Estimates, from a fitted model

For each compound: ML-estimated elastic constant C44 [GPa]; ML-estimated bulk modulus [GPa]
V0.63Cr0.37 is 41 195
Cs2AsH3O5 is 8.0 20.9
Ru0.6Fe0.4 is 160 252
CuBrF is 9 22.7
LuVRh is 38 133
BaLi2 is 4.9 10.4
YCrBi2O6 is 63 108
Mn2Ge is 45 82
InAu is 32 80
Mn0.75Sn3.25 is 29 59
Mn0.3Ti0.7C0.95 is 180 246
Te0.9I0.1 is 20 20.1